This document contains no calculations or measurements, only machine-learned estimates of what each named method would give. Some random noise has been added.

Note on hafnon, HfSiO4 with the Ge-on-Hf substitution sitting right next to one Hf atom in an interstitial position: pair binding energy (neutral charge states, negative if unbound) with ML-estimated HSE06 is 5.5 eV.
The binding energy (energy released when two neutral defects form a neutral pair) obtained with ML-estimated HSE06 for substitutional Al on the Si site with one F atom in place of a host C atom as its nearest neighbour in SiC (F-43m) is 3.0 eV.
If ML-estimated HSE06 is used for Mn at an interstitial site with the C-on-O substitution as its nearest neighbour in rutile SnO2 (remark: all defects neutral), the resulting defect-pair binding energy is 4.03 eV.
The pair dissociation energy (energy needed to split the neutral pair into isolated neutral defects) for the nearest-neighbour configuration of P substituting for O and Ni substituting for Zr in monoclinic ZrO2, according to ML-estimated HSE06, is 4.3 eV.
Property: binding energy (separated minus paired, all defects neutral); system: the first-neighbour pair formed by an interstitial F atom and one Au atom in an interstitial position in InGaAs2; ML-estimated HSE06 value: 1.4 eV.
